| Formula | Symmetry | Theory | Result |
|---|---|---|---|
| NiPtGeSi | P3m1 | ML-r²SCAN | shear modulus μ 62 GPa |
| Eu2Mn2SnSeI8 | Fdd2 | ML-HSE | predicted electronic band gap 2.63 eV |